non-crystalline hafnium aluminum oxynitride (Al/(Hf+Al) = 0.28, N/(N+O) = 0.25) by ML-DFT (r2SCAN) (remark: a learned potential made the glass) -> static dielectric constant 18.8
non-crystalline Ta0.8Ti0.2O2.4 by ML-DFT (r2SCAN) (remark: a learned potential made the glass) -> static dielectric constant 20.8
amorphous Hf66Ti34 oxide by ML-DFT (r2SCAN) (remark: a learned potential made the glass) -> static dielectric constant 22.1
non-crystalline Hf0.69Al0.17Zn0.07Y0.07O1.81 by ML-DFT (r2SCAN) (remark: a learned potential made the glass) -> static dielectric constant 17.4
non-crystalline silicon magnesium oxynitride (Mg/(Si+Mg) = 0.35, N/(N+O) = 0.69) by ML-DFT (r2SCAN) (remark: a learned potential made the glass) -> static dielectric constant 9.3
non-crystalline Zr0.91Al0.09O1.96 by ML-DFT (r2SCAN) (remark: a learned potential made the glass) -> static dielectric constant 22.9
amorphous Si75Ni25 oxide by ML-DFT (r2SCAN) (remark: a learned potential made the glass) -> static dielectric constant 4.74
amorphous Ti47Hf39Lu14 oxide by ML-DFT (r2SCAN) (remark: a learned potential made the glass) -> static dielectric constant 22.3
non-crystalline Ge0.15Se0.57S0.28 by ML-DFT (r2SCAN) (remark: a learned potential made the glass) -> static dielectric constant 6.68
amorphous Zn37Si36In17Ti10 oxide by ML-DFT (r2SCAN) (remark: a learned potential made the glass) -> static dielectric constant 10.3
non-crystalline La0.46Zr0.4Y0.14O1.7 by ML-DFT (r2SCAN) (remark: a learned potential made the glass) -> static dielectric constant 24.0
amorphous Ni62Y31Si7 oxynitride with 12% N by ML-DFT (r2SCAN) (remark: a learned potential made the glass) -> static dielectric constant 15.2
amorphous La71Cr13B11Hf5 oxide by ML-DFT (r2SCAN) (remark: a learned potential made the glass) -> static dielectric constant 22.1
amorphous Si80B10Al10 oxide by ML-DFT (r2SCAN) (remark: a learned potential made the glass) -> static dielectric constant 3.93
non-crystalline Hf0.79B0.21O1.9 by ML-DFT (r2SCAN) (remark: a learned potential made the glass) -> static dielectric constant 16.1
non-crystalline In0.38Al0.28Ga0.21Sn0.13O1.565 by ML-DFT (r2SCAN) (remark: a learned potential made the glass) -> static dielectric constant 12.9
amorphous Ge25Ga31S34Se10 by ML-DFT (r2SCAN) (remark: a learned potential made the glass) -> static dielectric constant 14.8
non-crystalline Si–C–N (82 at.% Si, 11 at.% C and 7 at.% N, 2.651 g/cc) by ML-DFT (r2SCAN) (remark: a learned potential made the glass) -> static dielectric constant 18.6
non-crystalline In0.56Zn0.35Ga0.09Ox by ML-DFT (r2SCAN) (remark: a learned potential made the glass) -> static dielectric constant 14.8
non-crystalline silicon tungsten aluminum oxynitride (W/(Si+W+Al) = 0.09, Al/(Si+W+Al) = 0.06, N/(N+O) = 0.65) by ML-DFT (r2SCAN) (remark: a learned potential made the glass) -> static dielectric constant 8.1
non-crystalline B-N-H (39 at.% N and 16 at.% H, balance B, 2.559 g/cc) by ML-DFT (r2SCAN) (remark: a learned potential made the glass) -> static dielectric constant 7.5
non-crystalline Hf0.48Lu0.34Si0.18O1.83 by ML-DFT (r2SCAN) (remark: a learned potential made the glass) -> static dielectric constant 14.4
non-crystalline Si0.7B0.17Ca0.13O1.785 by ML-DFT (r2SCAN) (remark: a learned potential made the glass) -> static dielectric constant 4.92
non-crystalline La0.52As0.12Se0.36 by ML-DFT (r2SCAN) (remark: a learned potential made the glass) -> static dielectric constant 23.1